Neither calculated nor measured, every value below is a machine-learned model's estimate of what the named method would find. Some random noise has been added.

Method: surrogate DFT (r2SCAN); property: interfacial work of separation; structure: the Li(110)/Mo$_{2}$C(111) stack with C at 9.2 atoms per nm² between the layers (remark: not checked against measurements); value: 2.3 J/m2.
If surrogate hybrid DFT (HSE06) is used for an interstitial Cr atom bound to a dopant-vacancy complex of composition Te2V in Si, the resulting interstitial binding energy (relative to the existing neutral cluster and a distant neutral interstitial, positive if bound) is about 1.2 eV.
In surrogate DFT (r2SCAN), the work of adhesion (energy per area to part the interface into relaxed surfaces, leaving the impurity where the energy is lower) associated with Pb(001)/Ti$_{2}$N(111) with 1.2e15 atoms/cm² of S between film and substrate (remark: not checked against measurements) is about 0.3 J/m2.
The pair binding energy (positive = bound) for neutral defects for a Co interstitial defect next to substitutional Mn (Co_i–Mn_Si) in diamond cubic Si (Fd-3m, cubic), according to surrogate hybrid DFT (HSE06), is 1.94 eV.
Entry for Nb on Si's site next to O on Si's site in diamond cubic Si (Fd-3m): surrogate hybrid DFT (HSE06) pairing energy (neutral pair from neutral constituents, positive = bound) = about 2.0 eV.
According to surrogate hybrid DFT (HSE06), the binding energy (positive if they attract) (between neutral defects) for W-site Re complexed with Pd in an interstitial position in 2H-WSe2 equals 1.0 eV.
The binding energy (neutral defects, positive means attraction) for Ag on Ge's site next to Sn on Ge's site in zinc-blende SiGe (F-43m, an ordered alloy), according to surrogate hybrid DFT (HSE06), is about 0.0 eV.
In the surrogate r2SCAN+rVV10 description of Mo(110) in contact with Y$_{2}$Si$_{2}$O$_{7}$(110) across an interface containing 8.8e14 N atoms per square centimetre (remark: this method failed a lab check: a work of adhesion's change between two substrates), the separation energy per unit area (after relaxation, impurity kept on the side that minimizes the energy) is about 1.0 J/m2.
We report the surrogate hybrid DFT (HSE06) binding energy (positive if they attract) (between neutral defects) for the Pd_Si-Al_i associate in zinc-blende Si0.5Ge0.5 (F-43m, long-range-ordered alloy) as 2.2 eV.
The neutral-interstitial binding energy for the vacancy-centred MgV cluster in diamond cubic silicon after capturing a single Fe interstitial, according to surrogate hybrid DFT (HSE06), is about 2.6 eV.
With the surrogate r2SCAN+rVV10 functional, the work of separation for the Ag(001)/Mo$_{2}$N(001) stack with 2.8 atoms of B per square nanometre between the layers (remark: this method has passed no lab check, and failed one on pairs that react) works out to about 1.77 J/m2.
For the Sc_i-N_i complex in 2H-WS2, the surrogate hybrid DFT (HSE06) E_bind (positive if bound) for neutral defects is about 1.4 eV.
For the binding energy (positive if they attract) (between neutral defects) for a Co<sub>Si</sub>-Sr<sub>Si</sub> pair in elemental silicon-I, the surrogate hybrid DFT (HSE06) value is 2.1 eV.
